1. Ba₃In₂Sb₄ (space group C2/c, No. 15): ML-r²SCAN+rVV10 mh 0.309 m_e